# Output of a DFT surrogate for real and hypothetical materials (not calculations)

When monoclinic Cd2NiO4 (C2/m, No. 12) (absolute temperature 300 K) is calculated with ML-r²SCAN+U, the isotopically pure lattice thermal conductivity is 7.1 W/m·K.
We ran ML-r²SCAN on C13H19NO3 (P-1) (at 300 K) and found that its isotopically pure lattice thermal conductivity is 1.51 W/m·K.
We ran ML-r²SCAN on rhombohedral NaGeO(OH)3 (R-3, No. 148) (absolute temperature 300 K) and found that its isotopically pure lattice thermal conductivity is 3.3 W/m·K.
We ran ML-r²SCAN+rVV10 on K2Na2BeP2 (R-3m) and found that its average LTC at 300 K excluding isotope scattering, from r2SCAN Boltzmann transport calculations is 2.38 W/m·K.
We ran ML-r²SCAN on orthorhombic PoCu3O4 (Cmmm, No. 65) (absolute temperature 300 K) and found that its isotopically pure lattice thermal conductivity is 6.3 W/m·K.
When orthorhombic Mg2BiScO5 (Cmc21, No. 36) (absolute temperature 300 K) is calculated with ML-r²SCAN+U, the isotopically pure lattice thermal conductivity is 4.0 W/m·K.
We ran ML-r²SCAN+rVV10 on rhombohedral Tl2PdSb4Se6S2 (R3, No. 146) (temperature: 300) and found that its average LTC at 300 K excluding isotope scattering, from r2SCAN Boltzmann transport calculations is 0.35 W/m·K.
We ran ML-r²SCAN on orthorhombic SrCaH4 (Pnma, No. 62) (temperature: 300) and found that its average LTC at 300 K excluding isotope scattering, from r2SCAN Boltzmann transport calculations is 5.5 W/m·K.
We ran ML-r²SCAN+rVV10 on Sr2CdSb2 (Cmc21) (temperature: 300) and found that its average LTC at 300 K excluding isotope scattering, from r2SCAN Boltzmann transport calculations is 1.24 W/m·K.
When CaBe7O8 (P-4m2) (temperature: 300) is calculated with ML-r²SCAN, the average LTC at 300 K excluding isotope scattering, from r2SCAN Boltzmann transport calculations is 27.3 W/m·K.
We ran ML-r²SCAN on Ba3Mg21Te2Se14O8 (R-3m) and found that its average LTC at 300 K excluding isotope scattering, from r2SCAN Boltzmann transport calculations is 2.34 W/m·K.
We ran ML-r²SCAN+rVV10 on orthorhombic La2SnB2S8 (Cccm, No. 66) and found that its average LTC at 300 K excluding isotope scattering, from r2SCAN Boltzmann transport calculations is 1.94 W/m·K.
We ran ML-r²SCAN on tetragonal Ga2SnS (I-42d, No. 122) and found that its average LTC at 300 K excluding isotope scattering, from r2SCAN Boltzmann transport calculations is 6.4 W/m·K.
When rhombohedral MgAl2GeF12 (R-3, No. 148) (temperature: 300) is calculated with ML-r²SCAN, the average LTC at 300 K excluding isotope scattering, from r2SCAN Boltzmann transport calculations is 6.9 W/m·K.
When orthorhombic Rb2S3 (rubidium trisulfide) (Cmc21, No. 36) (absolute temperature 300 K) is calculated with ML-r²SCAN+rVV10, the isotopically pure lattice thermal conductivity is 0.86 W/m·K.
When orthorhombic Al5AsP4 (Cmc21, No. 36) (temperature: 300) is calculated with ML-r²SCAN+rVV10, the average LTC at 300 K excluding isotope scattering, from r2SCAN Boltzmann transport calculations is 49 W/m·K.
When TiIn31P32 (P-43m) (temperature: 300) is calculated with ML-r²SCAN+rVV10, the average LTC at 300 K excluding isotope scattering, from r2SCAN Boltzmann transport calculations is 27.5 W/m·K.
We ran ML-r²SCAN on orthorhombic CaScSiO4F (P212121, No. 19) (temperature: 300) and found that its average LTC at 300 K excluding isotope scattering, from r2SCAN Boltzmann transport calculations is 2.96 W/m·K.
We ran ML-r²SCAN on cubic Bi2Ge2O7 (Fd-3m, No. 227) (absolute temperature 300 K) and found that its isotopically pure lattice thermal conductivity is 2.39 W/m·K.
We ran ML-r²SCAN+rVV10 on K2EuMg3H18Ir2Ru (C2/m) (temperature: 300) and found that its average LTC at 300 K excluding isotope scattering, from r2SCAN Boltzmann transport calculations is 2.91 W/m·K.
We ran ML-r²SCAN+rVV10 on rhombohedral Ba6Bi2Se7S3 (R3m, No. 160) (absolute temperature 300 K) and found that its isotopically pure lattice thermal conductivity is 0.63 W/m·K.
We ran ML-r²SCAN on orthorhombic GaVMoO7 (Pnma, No. 62) (absolute temperature 300 K) and found that its isotopically pure lattice thermal conductivity is 2.04 W/m·K.
When orthorhombic Ba3CaSn2 (Pmc21, No. 26) (absolute temperature 300 K) is calculated with ML-r²SCAN, the isotopically pure lattice thermal conductivity is 0.75 W/m·K.
When GeTe (Pnma) is calculated with ML-r²SCAN+rVV10, the average LTC at 300 K excluding isotope scattering, from r2SCAN Boltzmann transport calculations is 3.4 W/m·K.
We ran ML-r²SCAN+U on trigonal FeSiTeO6 (P-31c, No. 163) (absolute temperature 300 K) and found that its isotopically pure lattice thermal conductivity is 11.5 W/m·K.
When Ge2ON2 (P-1) is calculated with ML-r²SCAN, the average LTC at 300 K excluding isotope scattering, from r2SCAN Boltzmann transport calculations is 31.4 W/m·K.
When trigonal BaI2 (barium iodide) (P-3m1, No. 164) (absolute temperature 300 K) is calculated with ML-r²SCAN+rVV10, the isotopically pure lattice thermal conductivity is 1.11 W/m·K.
We ran ML-r²SCAN+rVV10 on trigonal AgKS (P3m1, No. 156) (absolute temperature 300 K) and found that its isotopically pure lattice thermal conductivity is 1.21 W/m·K.
We ran ML-r²SCAN on Na3GaP2 (Ibam) (at 300 K) and found that its isotopically pure lattice thermal conductivity is 1.33 W/m·K.
We ran ML-r²SCAN on KAlSi7P2 (P21/m) (temperature: 300) and found that its average LTC at 300 K excluding isotope scattering, from r2SCAN Boltzmann transport calculations is 10.7 W/m·K.
When monoclinic Bi5Cu6Au(P2Se6)6 (C2, No. 5) (temperature: 300) is calculated with ML-r²SCAN, the average LTC at 300 K excluding isotope scattering, from r2SCAN Boltzmann transport calculations is 0.41 W/m·K.
We ran ML-r²SCAN on orthorhombic SrLaGa3O7 (Cmm2, No. 35) (absolute temperature 300 K) and found that its isotopically pure lattice thermal conductivity is 1.47 W/m·K.